Surrogate-model predictions

formula, functional, remark, W_sep [J/m²]
Fm-3m LaSe(100) on I4/mcm Hf2Si(001), ML-predicted r²SCAN+rVV10, -, 1.78
Pm-3m ScAl3(111) on Cmcm SrSn(001), ML-predicted r²SCAN+rVV10, -, 1.3
trigonal Co2AlSi2(0001)/hexagonal Nb3Se4(11-20), ML-predicted r²SCAN+rVV10, -, 0.88
cubic SrTiO3(100)/tetragonal MnO2(100), ML-predicted r²SCAN+rVV10, -, 1.22
cubic PrMg2(110)/cubic Mo(110), ML-predicted r²SCAN+rVV10, -, 3.06
cubic Ta(110)/orthorhombic YGe3(010), ML-predicted r²SCAN+rVV10, -, 4.86
I4/mmm HfH2(112) on F-43m InAs(110), ML-predicted r²SCAN+rVV10, this method failed a lab check: work of separation, 1.23
cubic SiC2N4(100)/orthorhombic AgCd2GaS4(100), ML-predicted r²SCAN+rVV10, -, 1.34
orthorhombic ZnGeN2(010)/cubic MgIn2S4(100), ML-predicted r²SCAN+rVV10, -, 1.27
orthorhombic Cr3C2(001)/tetragonal VNi3(001), ML-predicted r²SCAN+rVV10, -, 5.63
cubic Ni3Si(111)/rhombohedral Bi2Te3(0001), ML-predicted r²SCAN+rVV10, this method failed a lab check: work of separation, 1.29
cubic K(111)/hexagonal YCo5(10-10), ML-predicted r²SCAN+rVV10, -, 1.43
tetragonal NbAs(001)/cubic SrTl(100), ML-predicted r²SCAN+rVV10, -, 2
tetragonal TiAlN2(001) [rock salt (100)]/tetragonal In(101), ML-predicted r²SCAN+rVV10, -, 1.52
rhombohedral CuGaO2(01-12)/triclinic Nb2Se9(010), ML-predicted r²SCAN+rVV10, -, 0.63
Fm-3m Co2MnSn(100) on Fm-3m Ag(111), ML-predicted r²SCAN+rVV10, -, 2.82
Fm-3m Ag(111) on P63/mcm Nb5N6(0001), ML-predicted r²SCAN+rVV10, -, 1.84
P21/m TaSe3(001) on P4/nmm BiOI(001), ML-predicted r²SCAN+rVV10, this method failed a lab check: work of separation, 0.2
In(101)–Sr-terminated SrZrO3(101) (orthorhombic perovskite structure) interface, ML-predicted r²SCAN+rVV10, this method failed a lab check: a work of adhesion's change between two substrates, 0.72
orthorhombic Pd3Te2(010)/rhombohedral NaInS2(10-14), ML-predicted r²SCAN+rVV10, this method failed a lab check: work of separation, 0.96
P63/mcm Hf5Si3(10-10) on Pnma HfSi(001), ML-predicted r²SCAN+rVV10, -, 3.36
tetragonal LaCuOS(102)/cubic SiGe(110), ML-predicted r²SCAN+rVV10, -, 1.54
Ag(001)–ZrO2(110) (polar orthorhombic hafnia structure) interface, ML-predicted r²SCAN+rVV10, this method failed a lab check: a work of adhesion's change between two substrates, 0.92
cubic SmRh(110)/orthorhombic Sr3Sn2O7(100), ML-predicted r²SCAN+rVV10, this method failed a lab check: work of separation, 1.57
trigonal SiO2(10-10)/rhombohedral ZnPtF6(01-12), ML-predicted r²SCAN+rVV10, -, 3.02
hexagonal Nb2GaC(0001)/rhombohedral BiFeO3(11-20), ML-predicted r²SCAN+rVV10, this method failed a lab check: work of separation, 3.8
cubic InTe(110)/rhombohedral PrAlO3(11-20), ML-predicted r²SCAN+rVV10, this method failed a lab check: work of separation, 0.82
cubic Cu(111)/trigonal SiTe2(01-11), ML-predicted r²SCAN+rVV10, -, 1.61
cubic CdS(110)/rhombohedral KTbS2(10-14), ML-predicted r²SCAN+rVV10, -, 0.6
cubic Cu(100)/cubic Cs2PbCl6(111), ML-predicted r²SCAN+rVV10, this method failed a lab check: work of separation, 1.55
Fm-3m Cu(110) on C2/m NbTe2(10-1), ML-predicted r²SCAN+rVV10, -, 1.05
orthorhombic PtGe2(110)/orthorhombic BiInO3(100), ML-predicted r²SCAN+rVV10, this method failed a lab check: work of separation, 1.21